# ML estimates for possibly hypothetical materials (not simulated directly)

[ML-r2SCAN] N2STh2 (space group I4/mmm, no. 139): elastic constant (C13) = 63 GPa
[ML-r2SCAN] In2FeP3O12 (space group P63/m): elastic constant (C13) = 39 GPa
[ML-r2SCAN+rVV10] NbTeMo2SeS4 (space group P3m1): elastic constant (C13) = 10 GPa
[ML-r2SCAN] Mg3NbRh4 (space group R-3m, no. 166): elastic constant (C13) = 98 GPa
[ML-r2SCAN] GeHf5O (space group P4/n, no. 85): elastic constant (C13) = 104 GPa
[ML-r2SCAN] Mg2N4WZn (space group I-42m, no. 121): elastic constant (C13) = 115 GPa
[ML-r2SCAN] CdGaLaO6Ti (space group Pc, no. 7): elastic constant (C13) = 140 GPa
[ML-r2SCAN] Co2Ge2W (space group I4/mmm, no. 139): elastic constant (C13) = 140 GPa